formula, functional, remark, formation energy [eV per atom]
amorphous Ni71La22Ti7 oxide, ML-r2SCAN+rVV10, a learned potential made the glass, -2.2
amorphous Co58Ti30P12, ML-r2SCAN meta-GGA, a learned potential made the glass, -0.3
amorphous In oxynitride with 38% N, ML-r2SCAN+rVV10, a learned potential made the glass, -1.1
amorphous Ge59Hf41 oxynitride with 50% N, ML-r2SCAN+rVV10, a learned potential made the glass, -1.7
a-Zr0.44Ti0.31Al0.25O1.88, ML-r2SCAN+rVV10, a learned potential made the glass, -3.4
a-Hf0.6Al0.28Sc0.12O1.8, ML-r2SCAN+rVV10, a learned potential made the glass, -3.6
a-Sr0.52S0.25Sb0.23, ML-r2SCAN+rVV10, a learned potential made the glass, -1.4
a-Bi0.64B0.36Ox, ML-r2SCAN+rVV10, a learned potential made the glass, -1.7
amorphous Ga41As18Se41, ML-r2SCAN+rVV10, a learned potential made the glass, -0.4
a-B0.67La0.33 (2.547 g/cc), ML-r2SCAN+rVV10, a learned potential made the glass, -0.2
a-Te0.45Ge0.33In0.22, ML-r2SCAN+rVV10, a learned potential made the glass, -0.1
amorphous Fe0.76Ta0.2Ge0.04 alloy, ML-r2SCAN meta-GGA, a learned potential made the glass, 0.1